LiCSO3F3 [P21/c] by ML-r2SCAN+rVV10 shifted to the HSE06 gap => theoretical maximum power conversion efficiency of a 0.5 μm thick solar cell from direct absorption 0.2 %
Na5In2B2O2F11 [C2/m] by ML-r2SCAN shifted to the HSE06 gap => theoretical maximum power conversion efficiency of a 0.5 μm thick solar cell from direct absorption 0.0 %
K3AuF6 [P21/c] by ML-r2SCAN shifted to the HSE06 gap => theoretical maximum power conversion efficiency of a 0.5 μm thick solar cell from direct absorption 0.0 %
C28H20In6N4 [P-1] by ML-r2SCAN+rVV10 shifted to the HSE06 gap => theoretical maximum power conversion efficiency of a 0.5 μm thick solar cell from direct absorption 9.0 %
Cs2Cu2ThS4 [C2/m] by ML-r2SCAN shifted to the HSE06 gap => theoretical maximum power conversion efficiency of a 0.5 μm thick solar cell from direct absorption 12.7 %
YRhF6 [P-1] by ML-r2SCAN shifted to the HSE06 gap => theoretical maximum power conversion efficiency of a 0.5 μm thick solar cell from direct absorption 0.0 %
Fr2SnVF6 [R-3m] by ML-r2SCAN+U shifted to the HSE06 gap => theoretical maximum power conversion efficiency of a 0.5 μm thick solar cell from direct absorption 1.7 %
V3O4 [Cmmm] by ML-r2SCAN+U shifted to the HSE06 gap => theoretical maximum power conversion efficiency of a 0.5 μm thick solar cell from direct absorption 24.4 %
K2SrSnO4 [I-4] by ML-r2SCAN shifted to the HSE06 gap => theoretical maximum power conversion efficiency of a 0.5 μm thick solar cell from direct absorption 0.0 %
FrLiPtCl6 [P312] by ML-r2SCAN+rVV10 shifted to the HSE06 gap => theoretical maximum power conversion efficiency of a 0.5 μm thick solar cell from direct absorption 0.9 %
Na3CrH7 [Cm] by ML-r2SCAN shifted to the HSE06 gap => theoretical maximum power conversion efficiency of a 0.5 μm thick solar cell from direct absorption 0.0 %
Sr2ZnTe3 [Pnma] by ML-r2SCAN+rVV10 shifted to the HSE06 gap => theoretical maximum power conversion efficiency of a 0.5 μm thick solar cell from direct absorption 12.4 %
Ba2MgCr2CuF14 [Aea2] by ML-r2SCAN+U shifted to the HSE06 gap => theoretical maximum power conversion efficiency of a 0.5 μm thick solar cell from direct absorption 0.1 %
YPaO4 [R-3m] by ML-r2SCAN shifted to the HSE06 gap => theoretical maximum power conversion efficiency of a 0.5 μm thick solar cell from direct absorption 0.0 %
RbNa5I6 [C2/m] by ML-r2SCAN+rVV10 shifted to the HSE06 gap => theoretical maximum power conversion efficiency of a 0.5 μm thick solar cell from direct absorption 0.0 %
Fe5H4BrN3O2 [Pnma] by ML-r2SCAN+rVV10 shifted to the HSE06 gap => theoretical maximum power conversion efficiency of a 0.5 μm thick solar cell from direct absorption 14.8 %
ZrCO4 [I41/a] by ML-r2SCAN shifted to the HSE06 gap => theoretical maximum power conversion efficiency of a 0.5 μm thick solar cell from direct absorption 0.0 %
CaCdF4 [C2/c] by ML-r2SCAN shifted to the HSE06 gap => theoretical maximum power conversion efficiency of a 0.5 μm thick solar cell from direct absorption 0.0 %
KNiGaCl6 [P-1] by ML-r2SCAN+U+rVV10 shifted to the HSE06 gap => theoretical maximum power conversion efficiency of a 0.5 μm thick solar cell from direct absorption 0.0 %
N8H10O4 [P-1] by ML-r2SCAN+rVV10 shifted to the HSE06 gap => theoretical maximum power conversion efficiency of a 0.5 μm thick solar cell from direct absorption 0.3 %
Rb2Ca3Se4S2 [C2/m] by ML-r2SCAN+rVV10 shifted to the HSE06 gap => theoretical maximum power conversion efficiency of a 0.5 μm thick solar cell from direct absorption 7.8 %
ordered In0.2Al0.8N [I-4] by ML-r2SCAN shifted to the HSE06 gap => theoretical maximum power conversion efficiency of a 0.5 μm thick solar cell from direct absorption 0.0 %
LiMoO2(AsO4) [Pna21] by ML-r2SCAN shifted to the HSE06 gap => theoretical maximum power conversion efficiency of a 0.5 μm thick solar cell from direct absorption 0.0 %
RbAuBrF2 [C2/m] by ML-r2SCAN+rVV10 shifted to the HSE06 gap => theoretical maximum power conversion efficiency of a 0.5 μm thick solar cell from direct absorption 26.3 %
RhAsS [Pca21] by ML-r2SCAN shifted to the HSE06 gap => theoretical maximum power conversion efficiency of a 0.5 μm thick solar cell from direct absorption 12.7 %
Tl2ZnF5 [C2/c] by ML-r2SCAN shifted to the HSE06 gap => theoretical maximum power conversion efficiency of a 0.5 μm thick solar cell from direct absorption 1.8 %
Fe2B3MoRhO12 [Cmcm] by ML-r2SCAN+U shifted to the HSE06 gap => theoretical maximum power conversion efficiency of a 0.5 μm thick solar cell from direct absorption 14.5 %
RbNa2(IO3)3 [P21/c] by ML-r2SCAN shifted to the HSE06 gap => theoretical maximum power conversion efficiency of a 0.5 μm thick solar cell from direct absorption 0.0 %
MgTa4Nb2Ni2O18 [P42/mnm] by ML-r2SCAN shifted to the HSE06 gap => theoretical maximum power conversion efficiency of a 0.5 μm thick solar cell from direct absorption 0.2 %
Y3ScCr8Ga4S24 [R3] by ML-r2SCAN shifted to the HSE06 gap => theoretical maximum power conversion efficiency of a 0.5 μm thick solar cell from direct absorption 19.7 %
Na2NbPN4 [I-4] by ML-r2SCAN shifted to the HSE06 gap => theoretical maximum power conversion efficiency of a 0.5 μm thick solar cell from direct absorption 0.2 %
C8H20P10Ni [P21/c] by ML-r2SCAN+rVV10 shifted to the HSE06 gap => theoretical maximum power conversion efficiency of a 0.5 μm thick solar cell from direct absorption 1.0 %